The numbers that follow are not calculations or measurements: all are machine-learned estimates of what the specified method would give. Some random noise has been added.

The ML-predicted HSE06 result for the neutral complex binding energy of Sr substituting for Ga as a nearest neighbour of Br occupying one N site in GaN (P63mc) is 2.98 eV.
Within the ML-predicted HSE06 approximation, the neutral-state binding energy for monolayer MoTe2 with a single vanadium adatom sitting right next to the N-on-Mo substitution takes the value 3.13 eV.
The short answer is that the ML-predicted HSE06 pair binding energy (energy of the isolated neutral defects minus that of the neutral pair) for the 1NN complex of Li at an interstitial site with the Ti_Si substitutional defect in Si3N4 is about 0.9 eV.
For a defect pair in 3C-SiC with an extra Mo atom between lattice sites next to a vacancy left by a missing C atom, the pair dissociation energy (energy needed to split the neutral pair into isolated neutral defects) at the ML-predicted HSE06 level of theory is 4.6 eV.
The interstitial detachment energy (cost of moving the added interstitial far from the cluster, all species neutral) that ML-predicted HSE06 assigns to the N_i defect trapped by a single Te3V defect in silicon is 1.8 eV.
Evaluating the pair binding energy (energy of the isolated neutral defects minus that of the neutral pair) for O at a site normally held by Si next to substitutional Ag on the Si site in SiGe, ordered as zinc blende (the real alloy is random) with ML-predicted HSE06 gives 1.20 eV.
ML-predicted r2SCAN+rVV10 puts the work of separation (relaxed separated slabs minus the joined interface, per unit area, with the impurity on its preferred side) for TiN(001) deposited over 6.0e14 O atoms per square centimetre on NbB(010) (CrB structure) (remark: this method has passed no lab check, and failed one on pairs that react) at 1.7 J/m².
We report the ML-predicted HSE06 binding energy for a defect pair in silicon with Nb at an interstitial site next to an interstitial Zn atom (remark: all defects neutral) as 0.9 eV.
The ML-predicted r2SCAN number for the minimum segregation energy (interface minus semiconductor interior, at the most favourable site) of the Bi-on-Si substitution located at the Si(111)/Cr (bcc) boundary (remark: an idealized interface) is -0.68 eV.
Going by ML-predicted HSE06, the defect-pair binding energy (all species neutral, positive for attraction) for O at a site normally held by Si and interstitial Pd on neighbouring sites in SiGe (F-43m) should be about 1.7 eV.
For the O_i defect at the interface that Ge(001) forms with CoSi (remark: an idealized interface), the interface segregation energy (referenced to the dopant inside the semiconductor, negative if the best interface site attracts it) at the ML-predicted r2SCAN level of theory is -1.2 eV.
